Calculated results with some random noise added

* θ-aluminum oxide (space group C2/m, No. 12), N–Hf defect pair (N_O–Hf_Al): approximate DFT-HSE06 (-2/-1) double acceptor level above the valence band 6.55 eV